Properties predicted by machine learning for possibly hypothetical materials

With ML-r²SCAN, we obtain for amorphous Cu57Mg28Hf15 oxide (remark: a learned potential made the glass) a static dielectric constant of 14.

Calculations on non-crystalline Al0.37B0.32Si0.31Ox with ML-r²SCAN (remark: a learned potential made the glass) yield a static dielectric constant of 4.9.

Calculations on non-crystalline silicon barium oxynitride (Si0.98Ba0.02O1.251N0.486) with ML-r²SCAN (remark: a learned potential made the glass) yield a static dielectric constant of 5.3.

Calculations on amorphous P76Y24 oxynitride with 14% N with ML-r²SCAN (remark: a learned potential made the glass) yield a static dielectric constant of 7.2.